Predictions of a model fitted to DFT for possibly hypothetical materials

We ran ML-r2SCAN+rVV10 on Fd-3m ScNi2(111) on Pnma SrNbO3(010) and found that its shortest distance across is 1.97 Å.

When P-4m2 InGaP2(100) [zincblende (110)] on P-3m1 Sm2O2S(0001), fit 2 is calculated with ML-r2SCAN+rVV10, the shortest distance across is 1.99 Å.